Neural-network predictions for real and hypothetical materials

According to ML-r²SCAN with HSE06's shift, a-Ge55Se21S24 (remark: a learned potential made the glass; this method failed a lab check) has an estimated Tauc bandgap E_g of 0.71 eV.